## Y3InRh4O12 (Pmc21), (140) surface
an ML model of the study of adsorption in HSE06 (starting from r²SCAN's structures) results
E_ads(H) from HSE06: -1.53 eV

## CoSc12ZrSi10Ge2 (#12), (001)-oriented surface
an ML model of the study of adsorption in HSE06 (starting from r²SCAN's structures) results
E_ads(H) from HSE06: -0.66 eV

## VRh2Pd (#123), (113)-oriented surface
an ML model of the study of adsorption in HSE06 (starting from r²SCAN's structures) results
E_ads(H) from HSE06: -0.85 eV

## Co3Cu4 (I4/mmm), (100) surface
ML-RPBE results
RPBE-calculated oxygen adsorption energy ΔE_O*: 0.13 eV

## Ru6HfCaB4 (#47), (001)-oriented surface
an ML model of the study of adsorption in HSE06 (starting from r²SCAN's structures) results
ΔE_ads(OH) at the HSE06 level: -1.33 eV

## PtIrRh (#129), (111)-oriented surface
an ML model of the study of adsorption in HSE06+D4 (starting from r²SCAN's structures) results
H adsorption energy (HSE06+D4): -0.79 eV

## Ni7In2GaN2 (Amm2), (102) surface
ML-RPBE results
RPBE-calculated hydrogen adsorption energy ΔE_H*: -0.45 eV

## IrZrY2 (#62), (201)-oriented surface
an ML model of the study of adsorption in HSE06 (starting from r²SCAN's structures) results
E_ads(F) from HSE06: -3.19 eV

## Au2Sc (#63), (130)-oriented surface
an ML model of the study of adsorption in HSE06 (starting from r²SCAN's structures) results
E_ads(S) from HSE06: -1.72 eV

## NbFeB (#69), (131)-oriented surface
ML-RPBE results
RPBE-calculated nitrogen adsorption energy ΔE_N*: -1.65 eV

## SnCoSc (#139), (001)-oriented surface
ML-r2SCAN results
r²SCAN adsorption energy of H: 0.26 eV

## RhSi (Pm-3m), (110) surface
ML-r2SCAN results
ΔE_OOH* (r2SCAN): 3.28 eV

## La4Nb28V7GeO40 (P4/mmm), (103) surface
ML-RPBE results
RPBE-calculated hydrogen adsorption energy ΔE_H*: -0.79 eV

## Sc5Si9 (#38), (010)-oriented surface
an ML model of the study of adsorption in HSE06+D4 (starting from r²SCAN's structures) results
S adsorption energy (HSE06+D4): -2.43 eV

## InCo2Pu2 (#127), (201)-oriented surface
ML-RPBE results
OOH adsorption energy (RPBE): 2.40 eV

## HfFeSi2 (Immm), (001) surface
ML-RPBE results
OH adsorption energy (RPBE): -1.40 eV

## tin(IV) oxide (SnO2) (#136), (100)-oriented surface
ML-RPBE results
RPBE-calculated hydrogen adsorption energy ΔE_H*: -0.38 eV

## Ni4Mn (#65), (021)-oriented surface
ML-RPBE results
RPBE-calculated hydrogen adsorption energy ΔE_H*: -0.47 eV

## Ni2CoTa (#123), (111)-oriented surface
ML-r2SCAN results
r²SCAN adsorption energy of H: -0.95 eV

## Pd9Os2Hg2InSb2 (Cmmm), (010) surface
ML-r2SCAN results
r²SCAN adsorption energy of S: 0.18 eV

## Ba2Ga2O5 (Pbam), (211) surface
ML-RPBE results
RPBE-calculated hydrogen adsorption energy ΔE_H*: -0.21 eV

## Ti4GeN3 (#194), (10-10)-oriented surface
ML-r2SCAN results
ΔE_CO* (r2SCAN): -1.23 eV

## In2Ta12C13 (#38), (001)-oriented surface
an ML model of the study of adsorption in HSE06 (starting from r²SCAN's structures) results
E_ads(H) from HSE06: -0.26 eV

## ZrNbB2 (Amm2), (010) surface
an ML model of the study of adsorption in HSE06 (starting from r²SCAN's structures) results
ΔE_ads(NH3) at the HSE06 level: -1.34 eV